Estimates from a network trained on simulations for possibly hypothetical materials (not first-principles results):

In0.5Ga0.5As/AlAs on GaAs(001)
functional: ML-HSE06 with spin–orbit coupling
remark: this method failed a lab check
VBO (In₀.₅Ga₀.₅As relative to AlAs): 0.8 eV

In₀.₁₂₅Al₀.₅Ga₀.₃₇₅As₀.₂₅Sb₀.₇₅–AlP₁₋ₓSbₓ (x = 0.9375) heterointerface, pseudomorphic on InAs₀.₈₁₂₅Sb₀.₁₈₇₅(001)
functional: ML-HSE06 with spin–orbit coupling
remark: this method failed a lab check
VBO (In₀.₁₂₅Al₀.₅Ga₀.₃₇₅As₀.₂₅Sb₀.₇₅ relative to AlP₀.₀₆₂₅Sb₀.₉₃₇₅): 0.2 eV

ZnₓCd₁₋ₓSe (x = 0.5)–In₀.₄₃₇₅Al₀.₅₆₂₅As₀.₄₃₇₅P₀.₅₆₂₅ heterointerface, pseudomorphic on GaAs₀.₆₂₅Sb₀.₃₇₅(001)
functional: ML-HSE06 with spin–orbit coupling
remark: this method failed a lab check
VBO (Zn₀.₅Cd₀.₅Se relative to In₀.₄₃₇₅Al₀.₅₆₂₅As₀.₄₃₇₅P₀.₅₆₂₅): -0.4 eV

Zn0.0625Mg0.9375S0.5625Se0.4375/GaAs0.3125Sb0.6875 on In0.875Al0.125As(001)
functional: ML-HSE06 with spin–orbit coupling
remark: this method failed a lab check
VBO (Zn₀.₀₆₂₅Mg₀.₉₃₇₅S₀.₅₆₂₅Se₀.₄₃₇₅ relative to GaAs₀.₃₁₂₅Sb₀.₆₈₇₅): -2.2 eV

AlP₁₋ₓSbₓ (x = 0.75)–AlₓGa₁₋ₓSb (x = 0.6875) heterointerface, pseudomorphic on AlAs₀.₄₃₇₅Sb₀.₅₆₂₅(001)
functional: ML-HSE06 with spin–orbit coupling
remark: this method failed a lab check
VBO (AlP₀.₂₅Sb₀.₇₅ relative to Al₀.₆₈₇₅Ga₀.₃₁₂₅Sb): -0.4 eV

In₀.₆₂₅Al₀.₃₇₅As₀.₂₅P₀.₇₅–ZnS₁₋ₓTeₓ (x = 0.5625) heterointerface, pseudomorphic on Si₀.₅Ge₀.₅(001)
functional: ML-HSE06 with spin–orbit coupling
remark: this method failed a lab check
VBO (In₀.₆₂₅Al₀.₃₇₅As₀.₂₅P₀.₇₅ relative to ZnS₀.₄₃₇₅Te₀.₅₆₂₅): -0.2 eV

Si₁₋ₓGeₓ (x = 0.09375)–Si₁₋ₓGeₓ (x = 0.59375) heterointerface, pseudomorphic on Si₀.₂₅Ge₀.₇₅(110)
functional: ML-HSE06 with spin–orbit coupling
remark: this method failed a lab check
VBO (Si₀.₉₀₆₂₅Ge₀.₀₉₃₇₅ relative to Si₀.₄₀₆₂₅Ge₀.₅₉₃₇₅): -0.3 eV

InₓAl₁₋ₓAs (x = 0.5625)–Al₀.₆₈₇₅Ga₀.₃₁₂₅As₀.₅₆₂₅Sb₀.₄₃₇₅ heterointerface, pseudomorphic on InP(001)
functional: ML-HSE06 with spin–orbit coupling
remark: this method failed a lab check
VBO (In₀.₅₆₂₅Al₀.₄₃₇₅As relative to Al₀.₆₈₇₅Ga₀.₃₁₂₅As₀.₅₆₂₅Sb₀.₄₃₇₅): -0.3 eV

In₀.₁₂₅Al₀.₅Ga₀.₃₇₅P–In₀.₀₆₂₅Al₀.₂₅Ga₀.₆₈₇₅Sb heterointerface, pseudomorphic on InAs(001)
functional: ML-HSE06 with spin–orbit coupling
remark: this method failed a lab check
VBO (In₀.₁₂₅Al₀.₅Ga₀.₃₇₅P relative to In₀.₀₆₂₅Al₀.₂₅Ga₀.₆₈₇₅Sb): -0.7 eV

gallium arsenide–In₀.₃₇₅Al₀.₆₂₅As₀.₈₇₅Sb₀.₁₂₅ heterointerface, pseudomorphic on GaSb(110)
functional: ML-HSE06 with spin–orbit coupling
remark: this method failed a lab check
VBO (GaAs relative to In₀.₃₇₅Al₀.₆₂₅As₀.₈₇₅Sb₀.₁₂₅): 0.3 eV

InAs₁₋ₓPₓ (x = 0.5625)–gallium antimonide heterointerface, pseudomorphic on In₀.₁₂₅Al₀.₈₇₅Sb(001)
functional: ML-HSE06 with spin–orbit coupling
remark: this method failed a lab check
VBO (InAs₀.₄₃₇₅P₀.₅₆₂₅ relative to GaSb): -0.6 eV

Zn0.5625Cd0.4375Se/Zn0.25Cd0.125Mg0.625Se on Zn0.25Cd0.75Se(001)
functional: ML-HSE06 with spin–orbit coupling
remark: this method failed a lab check
VBO (Zn₀.₅₆₂₅Cd₀.₄₃₇₅Se relative to Zn₀.₂₅Cd₀.₁₂₅Mg₀.₆₂₅Se): 0.5 eV

In₀.₅₆₂₅Al₀.₁₈₇₅Ga₀.₂₅As–Zn₀.₈₁₂₅Mg₀.₁₈₇₅S₀.₃₇₅Se₀.₆₂₅ heterointerface, pseudomorphic on Ge(001)
functional: ML-HSE06 with spin–orbit coupling
remark: this method failed a lab check
VBO (In₀.₅₆₂₅Al₀.₁₈₇₅Ga₀.₂₅As relative to Zn₀.₈₁₂₅Mg₀.₁₈₇₅S₀.₃₇₅Se₀.₆₂₅): 1.3 eV

indium phosphide–MgS₁₋ₓTeₓ (x = 0.625) heterointerface, pseudomorphic on InP(110)
functional: ML-HSE06 with spin–orbit coupling
remark: this method failed a lab check
VBO (InP relative to MgS₀.₃₇₅Te₀.₆₂₅): 0.3 eV

In₀.₃₁₂₅Ga₀.₆₈₇₅As₀.₃₇₅Sb₀.₆₂₅–AlAs₁₋ₓSbₓ (x = 0.25) heterointerface, pseudomorphic on GaSb(001)
functional: ML-HSE06 with spin–orbit coupling
remark: this method failed a lab check
VBO (In₀.₃₁₂₅Ga₀.₆₈₇₅As₀.₃₇₅Sb₀.₆₂₅ relative to AlAs₀.₇₅Sb₀.₂₅): 0.5 eV

In₀.₁₂₅Al₀.₆₂₅Ga₀.₂₅N–aluminum nitride heterointerface, pseudomorphic on Al₀.₃₇₅Ga₀.₆₂₅N(0001)
functional: ML-HSE06 with spin–orbit coupling
remark: this method failed a lab check
VBO (In₀.₁₂₅Al₀.₆₂₅Ga₀.₂₅N relative to AlN): 0.3 eV